compound, space group, case, method, remark, result
GaNi5Ag5B, "Fdd2, no. 43", -, ML-r2SCAN, -, bulk modulus 144 GPa
Ta2Ni/AlGaN2(10-10) interface, -, -, ML-r2SCAN with HSE06 band edges, this method failed a lab check, n-type Schottky barrier 1.54 eV
Os3Si7, Im-3m, (211) surface, ML-r2SCAN, -, surface formation energy 1.58 J/m^2
Ta, "P6_3/mmc, no. 194", (10-12)-oriented surface, ML-r2SCAN, -, surface formation energy 2.74 J/m^2
amorphous SiO2/HfO2 with an oxide layer of 75% Ba and 25% Zr, -, -, ML-r2SCAN, a learned potential made the glass; this method failed a lab check; the HfO2 is largely crystalline, threshold-voltage change (ΔVTH) -1.134 V
"SiMgTiON glass (20.8 at.% Si, 17.2 at.% Mg, 2 at.% Ti, 54.6 at.% O and 5.4 at.% N)", -, -, ML-HSE06, a learned potential made the glass, predicted gap with tail states 4.12 eV
FeBO3, R-3c, (10-14) surface, ML-r2SCAN, -, r²SCAN adsorption energy of H -0.59 eV
bcc Ru, -, dilute-limit Y incorporation, ML-r2SCAN, -, solution energy relative to the elemental solute 0.92 eV
Sr3Mn2O7, "Cmc2_1, no. 36", "(110)-oriented surface, from the bulk band edges", ML-HSE06, -, E_vac − E_VBM 6.50 eV
Ti5Te4(110) [I4/m]/La2Zr2O7(110) [Fd-3m], -, -, ML-r2SCAN+rVV10 with HSE06 band edges, this method failed a lab check, n-type Schottky barrier 1.34 eV
Cd3InNS3, "Pmn2_1, no. 31", -, ML-r2SCAN+rVV10, -, modulus of rigidity 21.0 GPa
"(Zr,La)Ox-inserted amorphous SiO2/HfO2 (inserted cations: 75% Zr, 25% La)", -, -, ML-r2SCAN, a learned potential made the glass; this method failed a lab check; the HfO2 is largely crystalline, threshold-voltage change (ΔVTH) -0.257 V
LiZn2PSe, "R3m, no. 160", -, ML-r2SCAN+rVV10, -, predicted E_gap 1.69 eV
CuCo2FeGa8Te16, "R3m, no. 160", -, ML-r2SCAN, -, formation energy per atom -0.30 eV/atom
Ag4Au3Cd4, "Immm, no. 71", -, ML-r2SCAN, -, bulk modulus 100 GPa
"LaIn0.75Al0.25O3/LaSc0.75Al0.25O3, pseudomorphic on KTa0.5Sb0.5O3(001)", -, -, an ML model of a dielectric-dependent hybrid + SOC, this method failed a lab check, hole barrier from LaAl0.25In0.75O3 into LaAl0.25Sc0.75O3 0.21 eV
Ta4Nb3Pt, "P4/mmm, no. 123", -, ML-r2SCAN, -, Drude plasma frequency 5.51 eV
amorphous In2Hf2O7 on GaN, -, -, ML-r2SCAN with hybrid band edges, a learned potential made the glass; this method failed a lab check, ΔEc (In2Hf2O7 minus GaN) -0.20 eV
Ti8Co2Bi, "C2/m, no. 12", "Ti vacancy diffusion, path: the easiest", ML-r2SCAN on a learned potential's paths, -, migration barrier Em 0.58 eV
"In0.4375Al0.375Ga0.1875As/Ga0.8125In0.1875Sb, pseudomorphic on ZnSe0.75Te0.25(110)", -, -, ML-HSE06 + SOC, this method failed a lab check, electron barrier from In0.4375Al0.375Ga0.1875As into In0.1875Ga0.8125Sb 0.07 eV
C8H8Ni2N6O7S, "Cc, no. 9", -, ML-r2SCAN+rVV10, -, average electron effective mass 14.7 m0
single-layer ZrNCl supported on Pb(111), -, -, ML-r2SCAN+rVV10, -, ideal work of separation (unrelaxed) 0.33 J/m^2
Sr7Si9Ge12Pd7, P42/mcm, -, ML-r2SCAN, -, resistivity ρ at 300 K 62 uOhm cm
NiAl(110) on MgCO3(10−14) (calcite structure), -, -, ML-r2SCAN+rVV10 with HSE06 band edges, -, n-type Schottky barrier 2.72 eV